radium dibromide (RaBr2) (space group Pnma) by ML-r²SCAN+rVV10 → hole eff. mass 2.06 m₀
F12Ga3KTl2 (space group R-3m) by ML-DFT (r2SCAN) → hole eff. mass 12.4 m₀
Ag2CuF6Ni (space group P2_1/c) by ML-r²SCAN+U → hole eff. mass 7.1 m₀
ordered Na0.4Li1.6O (space group C2/m) by ML-DFT (r2SCAN) → hole eff. mass 3.3 m₀
GeHgS (space group Pmn2_1) by ML-r²SCAN+rVV10 → hole eff. mass 0.43 m₀
GeN2S2 (space group C2/m) by ML-r²SCAN+rVV10 → hole eff. mass 1.68 m₀
C18H13NO2 (space group P-1) by ML-r²SCAN+rVV10 → hole eff. mass 8.5 m₀
KLaO2 (space group Cmcm) by ML-DFT (r2SCAN) → hole eff. mass 2.83 m₀
ClCs6IO2 (space group P-1) by ML-r²SCAN+rVV10 → hole eff. mass 5.5 m₀
B7ClCr3O13 (space group P3m1) by ML-r²SCAN+U → hole eff. mass 22.8 m₀
Ca2GaO6Sb (space group R3) by ML-DFT (r2SCAN) → hole eff. mass 3.9 m₀
AgCl5Cs2 (space group I4mm) by ML-r²SCAN+rVV10 → hole eff. mass 2.25 m₀
CuKO8P2Sc (space group P2_1/c) by ML-r²SCAN+U → hole eff. mass 14.7 m₀
AsCuO2 (space group C2) by ML-DFT (r2SCAN) → hole eff. mass 1.82 m₀
BaO18P6Rb2Sr (space group P-6c2) by ML-DFT (r2SCAN) → hole eff. mass 9.1 m₀
Al4Ge4O15Pb (space group R3) by ML-DFT (r2SCAN) → hole eff. mass 6.1 m₀
C7H5IO3 (space group P2_1/c) by ML-r²SCAN+rVV10 → hole eff. mass 4.4 m₀
C12H10AgN3O5 (space group C2) by ML-r²SCAN+rVV10 → hole eff. mass 7.8 m₀
Np2PaRb2Te6 (space group P2_1) by ML-r²SCAN+rVV10 → hole eff. mass 15.7 m₀
Cl8H2IRb (space group P-1) by ML-r²SCAN+rVV10 → hole eff. mass 4.7 m₀
Cr2H6N2O2P12 (space group P2_1/c) by ML-r²SCAN+rVV10 → hole eff. mass 3.6 m₀
GdO6Rb2Si2 (space group C2/m) by ML-DFT (r2SCAN) → hole eff. mass 3.9 m₀
Ba2F4H2Hg (space group R-3m) by ML-HSE06 with spin-orbit coupling where it matters, averaged at 300 K, over all directions → ⟨mh*⟩ (HSE06) 2.06 m₀
Tl4Al2SiTe2S5 (space group P-1) by ML-HSE06 with spin–orbit coupling → hole eff. mass 0.83 m₀